At the ML-r2SCAN+rVV10 with HSE06 band edges level, tetragonal InGaAs2 (001) [zincblende (100)] covered by tetragonal La2O2Te (103), coincidence cell 3 shows a VBO (La2O2Te − InGaAs2) of -0.74 eV.
According to ML-r²SCAN, the (0001) surface of Ta3C2N [P-3m1] has a workfunction of 4.89 eV.
According to ML-r2SCAN+rVV10, Pb4 Se5 Sr1 [I4/m] (temperature: 300) has a r2SCAN-BTE orientationally averaged lattice thermal conductivity at 300 K in the isotopically pure limit of 1.33 W/(m·K).
At the ML-r²SCAN level, the (110) As1 Sc5 Se5 surface [Cm] shows a surface energy γ of 0.68 J/m².
According to ML-r2SCAN+rVV10, the Pb (111)–Mo-terminated MoC (0001) interface (remark: this method failed a lab check) has a work of separation of 2.41 J/m².
According to ML-r2SCAN+rVV10, non-crystalline Mg0.54W0.46O1.92 (remark: a learned potential made the glass) has a formation energy of -2.56 eV per atom.
According to ML-r2SCAN with hybrid band edges, amorphous Sr2Nb2O7 on Si (remark: a learned potential made the glass; this method failed a lab check) has a CBO (Sr2Nb2O7 − Si) of 0.91 eV.
At the ML-r2SCAN+rVV10 level, the (112) S2 Se1 Y2 surface [Pnma] shows an ionization energy of 5.63 eV.
According to ML-r2SCAN and r2SCAN+rVV10, Ca16 P1 Sb7 Te4 [R-3] has a static dielectric constant of 15.0.
At the ML-r2SCAN on a learned potential's paths level, Ag vacancy (V_Ag) diffusion in Ag2 Co1 S4 Sn1 [I-42m] (ion charge: 1, path: the easiest) shows a migration barrier of 0.53 eV.
According to ML-r2SCAN+rVV10, Gd1 S2 Te4 Tl9 [I4/m] has a formation energy from the elements of -0.60 eV per atom.
At the ML-HSE06 level, the vanadium vacancy in Ba1 O6 V2 [C2/c] (remark: further charges may be stable) shows a trap level Et − Ev (−1/0) of 2.43 eV.
At the ML-r2SCAN+rVV10 with HSE06 band edges level, a cubic LaCd (110)/orthorhombic Sr2Sn (001) stack (remark: this method failed a lab check) shows a φBn of 0.27 eV.
At the ML-r2SCAN with HSE06 band edges level, a S self-interstitial in Ge1 O2 S1 Sr1 [Cmcm] (remark: further charges may be stable) shows a trap level Et − Ev (0/+1) of 0.94 eV.
At the ML-HSE06 level, the N vacancy in Al1 Ge2 N3 [Pmn21] (remark: further charges may be stable) shows a trap level Et − Ev (0/+1) of 1.89 eV.
At the ML-r²SCAN level, a neutral single vacancy in Mn [P4132] (Mn-rich regime) shows a defect formation energy of 1.57 eV.
According to ML-r²SCAN, the (10-11) surface of CuCrTiO4 [P31m] has a r2SCAN-calculated sulfur adsorption energy ΔE_S of -0.51 eV.
According to ML-LDA, the (11-22) surface of HfS [P-6m2] has a workfunction of 3.49 eV.
According to ML-r²SCAN, Al1 B1 C1 O7 Zn2 [P-1] has a static dielectric constant of 8.6.
At the ML-r²SCAN level, the (311) surface of Ag4Cr3Sb(TeO4)8 [C2/m] shows an ionization energy of 5.90 eV.
According to ML-r²SCAN, non-crystalline Ge10Se69Te21 (remark: a learned potential made the glass) has a static dielectric constant of 13.4.
At the ML-r2SCAN+rVV10 level, Al6 Hf3 S8 Te7 [Fmmm] shows a mh of 0.71 mₑ.
At the ML-r2SCAN+U level, Co2 Cu1 O8 P2 [P-1] shows a mh of 6.9 mₑ.
At the ML-r²SCAN level, Ca1 Co2 Hf1 In5 Sc3 [I-42m] shows a B0 of 74 GPa.
At the ML model of the study of adsorption in HSE06+D4 (starting from r2SCAN's structures) level, the (112) Ag3 Cu2 Hf3 Sn2 Ti10 surface [P4/mmm] shows a HSE06-D4 adsorption energy of CH3 of -0.64 eV.
According to ML-r2SCAN+rVV10 with HSE06 band edges, hexagonal WSe2 (0001) covered by cubic ZrO2 (111) has a VBO (ZrO2 − WSe2) of -2.76 eV.
At the ML-PBEsol level, Ge4 Nb3 U2 [Pnma] shows a formation energy from the elements of -0.42 eV per atom.
At the ML-r²SCAN level, Ge1 Te3 [Pm-3m] shows a direction-averaged coefficient of linear thermal expansion (CLTE) at 300 K of 21.2 ppm/K.
According to ML-HSE06, Ni3 O1 Sn1 [Pm-3m] has an estimated energy band gap of 0.00 eV.
According to ML-r2SCAN+rVV10, non-crystalline Pb0.57Bi0.19Te0.18Ba0.06O1.275 (remark: a learned potential made the glass) has an E of 29.7 GPa.
According to ML-r²SCAN, Ni on diamond(111) has an areal energy density of the interface of 3.26 J/m².
According to an ML model of a learned potential, amorphous Y63As31Sr6 oxide has a mass density (ρ) of 4.73 g/cm³.